Output of a DFT surrogate for possibly hypothetical materials

With ML-r²SCAN, we obtain for a dilute Ni solute in Cr in #229 an E_sol relative to the pure solute element of 0.53 eV.
With ML-r²SCAN, we obtain for a stack with a mixed oxide of gadolinium (50%) and vanadium (50%) between amorphous SiO2 and amorphous HfO2 (remark: a learned potential made the glass; this method failed a lab check; the HfO2 is largely crystalline) a ΔVth of -0.259 V.
With an ML model of a dielectric-dependent hybrid+SOC, we obtain for Sr0.5Ca0.5Hf0.25Sn0.75O3/SrHfO3, pseudomorphic on BaTiO3(001) (remark: this method failed a lab check) a barrier height for electrons going from Sr0.5Ca0.5Hf0.25Sn0.75O3 to SrHfO3 of 1.10 eV.
With ML-r2SCAN+rVV10, we obtain for Cu1 I1 P4 Se3 in #64 an electron effective mass of 1.23 m0.
Calculations on Ba1 Cu2 Mg1 Te4 in #121 with ML-r²SCAN (remark: without LO-TO splitting) yield a highest phonon wavenumber at q = 0 (without LO–TO splitting) of 253 cm^-1.
Calculations on a film of Bi3Y on amorphous ZrO2, with 4.5 O/nm² at the interface with ML-r²SCAN (remark: a learned potential made the glass; this method failed a lab check) yield an effective gate work function φm,eff of 4.18 eV.
Calculations on the Au5 La2 Zn5(120) surface in #47 with ML-r²SCAN yield a surface energy of 1.07 J/m2.
With ML-r2SCAN with hybrid band edges, we obtain for an amorphous Nb0.9Ge0.1O2.45/GaN gate stack (remark: a learned potential made the glass; this method failed a lab check) a barrier height for electrons going from GaN to Nb0.9Ge0.1O2.45 of 0.81 eV.
Calculations on the Al1 Pt1 V4(101) surface in #123 with ML-r²SCAN yield a work function Φ of 3.90 eV.
Calculations on Ca3 Li4 O11 P2 W1 in #2 with ML-r2SCAN+U yield a hole eff. mass of 9.9 m0.
With ML-HSE, we obtain for F7 Fr2 Te1 in #15 an estimated energy gap of 1.37 eV.
With ML-r2SCAN+rVV10, we obtain for S and K on each other's sites in Au2 Ga2 K3 Pa3 Pt3 S13 in #12 (charge: 0) a formation energy of a pair of neighbouring anti-site defects of 3.12 eV.
With ML-DD-RSH-CAM, we obtain for Al_{Hf} in Ge1 Hf3 O8 in #121 (remark: further charges may be stable) an ε(0/-1) − Ev of 1.66 eV.
Calculations on Bi12 Mo3 O36 S1 Te2 in #1 with ML-r²SCAN yield a shear elastic modulus of 32.7 GPa.
Calculations on CsRbTl2Cl8 in I-4 with ML-r2SCAN+rVV10 yield an electron effective mass of 0.82 m0.
Calculations on 1L SnSe2 in contact with HfTe2 with ML-r2SCAN+rVV10 with HSE06 band edges (remark: this method failed a lab check) yield an n-type Schottky barrier height of 0.21 eV.
Calculations on Ag1 F11 Pd1 Zr2 in #12 with ML-r²SCAN yield an electron effective mass of 23.5 m0.
With ML-r²SCAN, we obtain for Cs2Rb4MgZn2P6O21 in P42/mnm (remark: without LO-TO splitting) a highest phonon wavenumber at q = 0 (without LO–TO splitting) of 1214 cm^-1.
Calculations on Ir5 V3 in #140 with ML-r²SCAN yield an average linear thermal expansivity at T = 300 K of 7.5 ppm/°C.
With ML-r²SCAN, we obtain for the (01-12) surface of Y3Zn13Sn2As2Pd16 in R-3 a surface energy of 1.15 J/m2.
Calculations on an YGa2 contact on H-terminated diamond(111) with ML-r2SCAN with HSE06 band edges (remark: this method failed a lab check) yield an n-type Schottky barrier height of 4.05 eV.
Calculations on a dilute Ge solute in Re in #194 with ML-r²SCAN yield an E_sol relative to the pure solute element of 0.62 eV.
With ML-r2SCAN+rVV10, we obtain for a-MgO-HfO2-PbO (36 mol% HfO2 and 21 mol% PbO, balance MgO) (remark: a learned potential made the glass) a dens. of 7.25 g/cm^3.
With ML-r2SCAN+rVV10, we obtain for hexagonal AlN(10-10) on top of tetragonal InGaAs2(100) [zincblende (110)] (remark: this method failed a lab check) an interface separation energy of 1.15 J/m2.